ML-r²SCAN+rVV10 predicts that the Pd (110)/ML BiOBr contact has an unrelaxed W_sep of 0.84 J/m2.
ML-r²SCAN+rVV10 gives the Sb (01-12)/ML SnO contact an unrelaxed W_sep of 0.30 J/m2.
ML-r²SCAN+rVV10 predicts that monolayer WSSe (S side down) on Fe(110) has an unrelaxed W_sep of 1.40 J/m2.
ML-r²SCAN+rVV10 predicts that the Zr (0001)/ML PtSe₂ contact has an unrelaxed W_sep of 3.23 J/m2.
ML-r²SCAN+rVV10 predicts that the Zn (0001)/ML ZrS₃ contact has an unrelaxed W_sep of 0.42 J/m2.
ML-r²SCAN+rVV10 predicts that the VS₂/ML InSe contact has an unrelaxed W_sep of 0.25 J/m2.
ML-r²SCAN+rVV10 predicts that the ZrSiTe/ML MoS₂ contact has an unrelaxed W_sep of 0.29 J/m2.
ML-r²SCAN+rVV10 predicts that the Au (100)/ML antimonene contact has an unrelaxed W_sep of 1.07 J/m2.
ML-r²SCAN+rVV10 gives the Ru (0001)/ML α-In₂Se₃ (tetrahedral In down) contact an unrelaxed W_sep of 2.20 J/m2.
ML-r²SCAN+rVV10 predicts that the Au (111)/ML α-In₂Se₃ (octahedral In down) contact has an unrelaxed W_sep of 0.72 J/m2.
ML-r²SCAN+rVV10 gives the Ga (010)/ML BiOI contact an unrelaxed W_sep of 0.26 J/m2.
ML-r²SCAN+rVV10 gives the Tl (0001)/ML MoSe₂ contact an unrelaxed W_sep of 0.48 J/m2.